Provenance: each value below was estimated by a machine-learned model emulating the named method, and none was calculated or measured. Some random noise has been added.

The value we adopt for the ML-predicted DFT-HSE06 binding energy (positive if they attract) (between neutral defects) of Y(Si)–Clᵢ in silicon is 2.5 eV.
With ML-predicted DFT-r2SCAN, the minimum segregation energy (interface minus semiconductor interior, at the most favourable site) for substitutional In at the hafnium monosilicide (FeB type)/SiGe(001) interface (remark: an idealized interface) is -0.4 eV.
The value we adopt for the ML-predicted DFT-r2SCAN minimum segregation energy (interface minus semiconductor interior, at the most favourable site) of vanadium on germanium(001) with substitutional In on the Ge site at the interface (remark: an idealized interface) is -0.9 eV.
In the case of a monovacancy with one N and three Sn substituted in its first shell in diamond cubic Si (Fd-3m) (remark: all defects neutral), the overall binding energy from ML-predicted DFT-HSE06 is about 4.78 eV.
ML-predicted DFT-HSE06 binding energy (drop in energy from two distant neutral defects to one neutral pair) for H substituting for Se in the first coordination shell of the P_W substitutional defect in tungsten diselenide monolayer: 1.9 eV.
Our ML-predicted r2SCAN+rVV10 estimate of the work of separation for strontium(111) on TiAl-ended antiperovskite-structured Ti3AlC(001) with S at 4.3 atoms per nm² where the two meet (remark: this method has passed no lab check, and failed one on pairs that react) is 1.0 J/m^2.
Using ML-predicted DFT-r2SCAN, we find that the segregation energy (final minus initial energy as the dopant leaves the semiconductor interior for the best interface site) for a single F interstitial located at the silicon(001)/tantalum hemicarbide boundary (remark: an idealized interface) is -1.18 eV.
We report the ML-predicted DFT-r2SCAN relaxed film-substrate work of separation for an interface holding 5.7 Si atoms per square nanometre between aluminum(001) and cubic perovskite-structured SrVO3(110) (remark: not checked against measurements) as 0.7 J/m^2.
Modelling the lanthanum(111)/CrB-structured tantalum monoboride (111) junction incorporating 2.0e14 atoms/cm² of H (remark: not checked against measurements) with ML-predicted DFT-r2SCAN, one finds that the work of adhesion (energy per area to part the interface into relaxed surfaces, leaving the impurity where the energy is lower) is about 2.86 J/m^2.
Turning to cadmium(0001) on silicon carbide (110) (zinc blende type) with an amount of F equivalent to 1/3 ML trapped beneath the film (remark: this method failed its lab check), the ML-predicted r2SCAN+rVV10 relaxed interfacial work of separation amounts to 1.4 J/m^2.
Within the ML-predicted DFT-HSE06 approximation, the binding energy Eb (neutral defects, isolated defects minus complex) for the (Cu_i + F_i) complex in wurtzite beryllium oxide takes the value 6.8 eV.
This section concerns the Mn–Ta complex (Mnᵢ–Ta_Ge) in diamond-cubic germanium, whose binding energy (positive if they attract) (between neutral defects) in ML-predicted DFT-HSE06 is about 2.5 eV.
The short answer is that the ML-predicted DFT-HSE06 stepwise interstitial binding energy for the defect in diamond cubic Si (Fd-3m) made by adding one Mn atom in an interstitial position to a vacancy decorated with two Bi on adjacent substitutional sites (remark: all defects neutral) is 2.23 eV.
In ML-predicted DFT-HSE06, the binding energy (positive if they attract) (between neutral defects) associated with the (Cr_i + Li_Si) complex in zinc-blende SiGe (F-43m, cubic, alloy with ordered site occupancy) is 2.4 eV.
Here the impurity-modified work of separation for cobalt(0001)/rock salt-structured lithium fluoride (001) with 3.2e14 B atoms per square centimetre between film and substrate (remark: this method failed a lab check: a work of adhesion's change between two substrates) is given by ML-predicted r2SCAN+rVV10 as 0.5 J/m^2.
Entry for the P2B2V cluster in diamond-cubic Ge: ML-predicted DFT-HSE06 total complex binding energy (summed formation energies of the neutral constituents minus that of the neutral cluster) = 2.8 eV.
